| compound | symmetry | theory | ρ(300 K) [μΩ·cm] |
|---|---|---|---|
| orthorhombic Ti4In3GeRh4 | No. 62 | ML-DFT (r2SCAN) | 144 |